Machine-learning estimates (not calculations):

We ran ML-HSE06 on Tb2Bi4S9 (P-3c1) (remark: 4f levels left out) and found that its predicted lowest direct energy gap with spin–orbit effects is 1.46 eV.

We ran ML-r²SCAN+rVV10 on the Ga(010)–InTaO4(010) interface and found that its film–substrate separation is 1.76 Å.

When TlYHgS3 (Cmcm) is calculated with ML-r²SCAN+rVV10, the highest phonon frequency ω_max is 328 cm-1.

We ran ML-r2SCAN on MnAuCu (F-43m) and found that its energy by which FM order is favored over the best competing order is -12 meV per magnetic atom.